Estimates for ideal, clean interfaces

I4/mcm Cr5B3(001) on Fd-3m Ca2Ta2O7(100) by surrogate r2SCAN+rVV10 (remark: this method failed a lab check: work of separation) -> ideal work of separation (W_sep) 2.03 J m-2
C2/c BiO2(100) on Fd-3m Mg2GeO4(111) by surrogate r2SCAN+rVV10 -> ideal work of separation (W_sep) 2.07 J m-2
interface between Au(111) and KCl(110) by surrogate r2SCAN+rVV10 (remark: this method failed a lab check: a work of adhesion's change between two substrates) -> separation work 0.44 J m-2
BaAg2(011) (Imma)/TaSb2(20-1) (C2/m) interface by surrogate r2SCAN+rVV10 -> ideal work of separation (W_sep) 1.3 J m-2
Ni(100) (Fm-3m)/MoSe2(0001) (P63/mmc) interface by surrogate r2SCAN+rVV10 (remark: this method failed a lab check: work of separation) -> ideal work of separation (W_sep) 1.52 J m-2
PtCoO2(0001) (R-3m)/SiO2(10-10) (P3221) interface by surrogate r2SCAN+rVV10 (remark: this method failed a lab check: work of separation) -> ideal work of separation (W_sep) 3.88 J m-2
Fm-3m Co2MnSn(100) on P4/nmm LaOBr(001) by surrogate r2SCAN+rVV10 (remark: this method failed a lab check: work of separation) -> ideal work of separation (W_sep) 0.71 J m-2
R32 Ni3Se2(10-11) on P63/m Si3N4(10-10) by surrogate r2SCAN+rVV10 (remark: this method failed a lab check: work of separation) -> ideal work of separation (W_sep) 1.49 J m-2
MnIr(112) (P4/mmm)/InF3(01-12) (R-3c) interface by surrogate r2SCAN+rVV10 (remark: this method failed a lab check: work of separation) -> ideal work of separation (W_sep) 1.39 J m-2
TiSi(210) (Pnma)/Ga3PO7(11-20) (R3m) interface by surrogate r2SCAN+rVV10 (remark: this method failed a lab check: work of separation) -> ideal work of separation (W_sep) 2.19 J m-2
interface between Ta(110) and VSi2(11−21) by surrogate r2SCAN+rVV10 (remark: this method has passed no lab check, and failed one on pairs that react) -> separation work 4.31 J m-2
interface between Zr(0001) and NiSi2(111) by surrogate r2SCAN+rVV10 (remark: this method has passed no lab check, and failed one on pairs that react) -> separation work 3.66 J m-2
Cu6Sn5(001) (C2/c)/SrMnO3(110) (Pm-3m) interface by surrogate r2SCAN+rVV10 (remark: this method failed a lab check: work of separation) -> ideal work of separation (W_sep) 1.57 J m-2
interface between AgMg(110) and ε-TaN-structured TaN(11−20) by surrogate r2SCAN+rVV10 (remark: this method has passed no lab check, and failed one on pairs that react) -> separation work 1.65 J m-2
interface between Li(110) and CoSi(110) by surrogate r2SCAN+rVV10 (remark: this method has passed no lab check, and failed one on pairs that react) -> separation work 2.25 J m-2
ScSi(001) (Cmcm)/LaCuO3(11-20) (R-3c) interface by surrogate r2SCAN+rVV10 -> ideal work of separation (W_sep) 3.94 J m-2
interface between Co(0001) and Ta2Si(101) by surrogate r2SCAN+rVV10 (remark: this method has passed no lab check, and failed one on pairs that react) -> separation work 4.16 J m-2
Fe3Al2Si4(010) (Cmcm)/Mo3B2(110) (P4/mbm) interface by surrogate r2SCAN+rVV10 -> ideal work of separation (W_sep) 4.16 J m-2
Fm-3m Al(100) on P63/mmc Ru(0001) by surrogate r2SCAN+rVV10 -> ideal work of separation (W_sep) 4.55 J m-2
LaRh(010) (Cmcm)/SrHfO3(101) (Pnma) interface by surrogate r2SCAN+rVV10 (remark: this method failed a lab check: work of separation) -> ideal work of separation (W_sep) 2.33 J m-2
KLaO2(0001) (R-3m)/CaPtO3(010) (Cmcm) interface by surrogate r2SCAN+rVV10 -> ideal work of separation (W_sep) 0.99 J m-2
PdTe(0001) (P63/mmc)/VTc(100) (Pm-3m) interface by surrogate r2SCAN+rVV10 -> ideal work of separation (W_sep) 3.76 J m-2
MgGeP2(001) (I-42d)/TlBr(100) (Pm-3m) interface by surrogate r2SCAN+rVV10 -> ideal work of separation (W_sep) 0.42 J m-2
MoC(11-20) (P-6m2)/DyCl3(010) (Cmcm) interface by surrogate r2SCAN+rVV10 (remark: this method failed a lab check: work of separation) -> ideal work of separation (W_sep) 0.73 J m-2